A fitted model's guesses for possibly hypothetical materials (not first-principles results).

Calculations on Si0.91Al0.09O1.19N0.51 glass with an ML model of a learned potential yield a density ρ of 2.55 g/cm³.
With an ML model of a learned potential, we obtain for Ti0.72Si0.28O1.15N0.567 glass a density ρ of 3.95 g/cm³.